Estimates, from a fitted model

For each compound: ML-estimated Debye temperature θ_D [kelvins]; ML-estimated heat of formation [eV/atom]; ML-estimated average volume per atom [Å³/atom]; ML-estimated total thermal conductivity [W/(m K)]
BaAsPt: 203 -1.1 25.6 5.5
WCrLa3Se6S3: 235 -1.5 23.3 1.04
Fe3As: 320 -0.13 12.53 8.2
Ba3In2Cu6Se12: 213 -0.9 25.2 0.69
Zr0.07Si2Mo0.93 (P6/mmm): 719 -0.44 13.63 21.0
Al2Mg5Hf: 380 -0.13 20.6 33.2
ScSb0.2P0.8: 439 -1.6 20.0 16.7
LuP2Pd4: 251 -0.9 15.43 9.6
NaAl0.99Ga0.01Si: 376 -0.19 21.3 4.18
PrAlTe: 249 -1.2 27.3 9.7
In3Ba5: 128 -0.43 43.7 0.68
W0.98Mo0.02: 387 -0.02 15.78 137
YbFe13 (Fm-3c): 400 -0.01 12.99 17.0
SbCrS2.88Se0.12: 282 -0.60 20.1 1.20
PSnTm: 261 -1.0 23.0 18.6
Rh0.85Fe0.15 (Fm-3m): 451 -0.04 13.64 62
SnAg2Pr: 201 -0.50 22.6 18.0
SrGaSb2 (Pnma): 218 -0.66 29.3 1.56
Ru0.2Ir0.8: 425 -0.01 13.96 121
IrAl2: 413 -0.8 14.83 51
ZrWTiTaNb: 257 -0.09 18.39 19.6
MnGe2Se4S2: 183 -0.45 25.2 1.71
VIrPt2: 352 -0.36 14.13 31.8
As7Pd2Rh12: 297 -0.50 14.56 9.0
CoMg6SbP4: 388 -0.69 20.0 2.30
K0.3Ta0.8Nb0.2S2: 227 -1.3 21.6 3.03
BaFe2AsP: 343 -0.76 19.24 2.94
PtC2: 385 0.34 11.32 51
NaI0.1Cl0.9: 279 -2.1 23.9 2.81
Rh3Ce2O5: 365 -2.2 12.95 5.7
RhLu3 (Pnma): 155 -0.59 24.6 2.62
Cd0.94Sn0.06: 179 0.00 22.1 47.5